Values estimated by a neural network for known or invented materials:

ML-r2SCANh run on triclinic Ge₈Mg₁₆P₃₁SbSn₈ (space group P1, #1) finished: predicted band gap = 2.12 eV
ML-r²SCAN run on amorphous SiO₂–HfO₂ dielectric stack incorporating a layer of Tm–Ge–O with cation fractions of 75% Tm and 25% Ge (remark: a learned potential made the glass; this method failed a lab check; the HfO2 is largely crystalline) finished: Vth change = -0.220 V
ML-r2SCAN+rVV10 on a learned potential's paths run on cubic Cd₄Se₃Te (space group P4̄3m, #215), interstitial Se (Seᵢ) diffusion, path: the easiest finished: migration barrier = 0.42 eV
ML-r2SCAN with HSE06 band edges run on RuSb on top of 4H-SiC (0001̄) (remark: this method failed a lab check) finished: n-type Schottky barrier height = 1.50 eV
ML-r2SCAN+rVV10 with HSE06 band edges run on Fd-3m La2Hf2O7(110) on P21/m HfSe3(001) finished: valence band step from HfSe₃ to La₂Hf₂O₇ = -0.84 eV
ML-r²SCAN run on HfO₂ covered by crystalline MgScC₂ (remark: a learned potential made the glass) finished: work of adhesion W_ad for rigid separation = 3.30 J m⁻²
ML-HSE06 with spin–orbit coupling run on GaSb/In0.3125Al0.1875Ga0.5As0.4375Sb0.5625 on Zn0.25Cd0.75Se(001) (remark: this method failed a lab check) finished: conduction band step from GaSb to In₀.₃₁₂₅Al₀.₁₈₇₅Ga₀.₅As₀.₄₃₇₅Sb₀.₅₆₂₅ = -0.32 eV
ML-RPBE run on Ca2Cu3AgAs4 (space group P-4m2), (001) surface finished: ΔE_ads(CH₃) at the RPBE level = 0.75 eV
ML-r²SCAN run on tetragonal Fe₂N₃ (space group I4/m, #87) finished: bulk modulus K = 80 GPa
an ML model of a learned potential run on SiYON glass (32.4 at.% Si, 5.7 at.% Y, 39 at.% O and 22.9 at.% N) finished: mass density = 3.04 g/cm3
ML-r²SCAN run on tetragonal Bi₂Ir₃Ta₃ (space group P4/nmm, #129), V_Ta× center, Ta-rich finished: energy of formation = 2.54 eV
ML-r²SCAN run on Li6OsO4 (space group P42/nmc) finished: effective mass (holes) = 6.7 m0
ML-r2SCAN with HSE06 band edges run on YIr2 on Si(110) (remark: this method failed a lab check) finished: n-type Schottky barrier height = 0.54 eV
ML-r2SCAN+rVV10 run on P63/mcm Ti5Si3(0001) on I4/mmm RbAgO(100) (remark: this method failed a lab check) finished: work of separation per unit area = 2.86 J m⁻²
ML-r²SCAN run on HfO₂ covered by BeTi₃ (remark: a learned potential made the glass; this method failed a lab check) finished: effective work function = 3.58 eV
ML-r²SCAN run on tetragonal Ge₂Pt₃RbSc₆Sn (space group P4̄m2, #115) finished: ΔH_f = -0.99 eV atom⁻¹
ML-r²SCAN run on tetragonal AgCd₃Sc₄ (space group P4/mmm, #123) finished: predicted band gap = 0.00 eV
ML-r²SCAN run on KAg2RhF6 (space group R-3) finished: average electron effective mass = 0.79 m0
ML-r2SCAN+rVV10 with HSE06 band edges run on Pm-3m NdZn(110) on I4/mmm Ba2ZrO4(110) (remark: this method failed a lab check; 4f levels left out) finished: n-type Schottky barrier height = 0.48 eV
ML-r2SCAN and HSE06 run on monoclinic GdO₈RbW₂ (space group C2/c, #15) finished: ε_inf = 3.90
ML-r2SCAN+rVV10 with HSE06 band edges run on SrY₂O₄ (100)/Cs₂Se₃ (110) heterojunction finished: valence band step from Cs₂Se₃ to SrY₂O₄ = -1.07 eV
ML-r²SCAN run on hexagonal C₆N₆O₃ (space group P6₃/m, #176) (remark: without LO-TO splitting) finished: highest optical phonon frequency at Γ = 2329 1/cm
ML-r2SCAN+rVV10 with HSE06 band edges run on CaO₂ (001)/c-BN (110) heterojunction finished: valence band step from BN to CaO₂ = 1.41 eV
ML-r²SCAN run on tetragonal Hg₂MgPt₃Sn₉ (space group I4mm, #107) finished: electron-phonon resistivity at 300 K = 42.0 micro-ohm cm